Estimates, from a fitted model

Columns: ML-estimated band gap [eV]; ML-estimated maximum zone-centre phonon frequency [cm⁻¹]
Cs3Rb2Tm5S10 is 3.79 283
Cd₀.₂As₁.₈Os (Pnnm, orthorhombic) is 0.60 319
BaRb₂Nb₂O₁₁ is 3.55 986
Bi₂SeBr₂O₁₁ is 3.79 880
Sr₂YSbO₆ (P2₁/c, monoclinic) is 4.11 739
CuN₂C₂O₀.₀₇S₁.₉₃ is 1.36 2288
Ge0.99In0.01Se2 is 2.33 315
S₂.₅Sc₂Se₁.₅Zn is 1.77 359
Al₀.₉Hg₀.₁Sb₀.₈₈Te₀.₁₂ is 1.33 359
Ba₂Ti₄O₉F₂ is 3.20 881
Na₆Ge₄S₁₁ is 3.04 448
Sr2Li9W3Cl7O28 is 4.55 1052
Y₀.₇Ga₀.₃N (P6₃mc, hexagonal) is 2.76 655
Sm₂GeS₅ is 2.34 404
B0.64In0.13Ga0.23P0.8N0.2 is 1.48 980
Rb₂Al₃CuSe₆ is 2.58 431
Ta₀.₀₂LiP₀.₉₈N₂ is 5.09 1092
La3InCuSe7 is 1.82 246
Li₂Se₀.₂S₀.₈ is 4.04 423
Ba₂P₂S₅ is 3.16 537
CsPbI1.06Br1.94 is 2.22 130
P₂Pt₃S₈ is 2.09 668
Li₂O₆RuTe is 1.55 781
Ba₂CoAg₂(SeS)₂ is 1.44 294